Machine-learning estimates for real and hypothetical materials (not simulated directly)

[ML-r2SCAN] MgRh5Au4 (P4/mmm) (remark: probably metallic, and in good metals electrons carry most of the heat): minimum lattice contribution to the thermal conductivity = 0.741 W m-1 K-1
[ML-r2SCAN] Co5Cu4O12Pd (P21): minimum lattice contribution to the thermal conductivity = 1.70 W m-1 K-1
[ML-r²SCAN+rVV10] Bi2Ca4S (I4/mmm): minimum lattice contribution to the thermal conductivity = 0.499 W m-1 K-1
[ML-r2SCAN] PtRuW2 (Cmmm) (remark: probably metallic, and in good metals electrons carry most of the heat): minimum lattice contribution to the thermal conductivity = 1.09 W m-1 K-1